Estimates, from a fitted model

ML-estimated bulk modulus [GPa]:
cubic Mo3As7 (Im-3m): 151
cubic Na0.96Li0.04NiH3 (Pm-3m): 61
W3S3N2O23: 28.5
LiSc0.98Cr0.02SiO4: 131
cubic Si0.8Sn0.2 (Fd-3m): 82
FePrS3: 77
Ba3Hf2Te7: 41.5
As0.55S2Sb2.45: 37.1
hexagonal Mn0.9Fe0.1CoGe (P63/mmc): 127
Ga2BMo6Se10: 67
In4PtTb: 78
Hg2TiSe4: 32.0
Sb5Ru12: 208
CoYb6S8: 71
Sr3Cr2Mg3O12: 100
KFe4As12: 106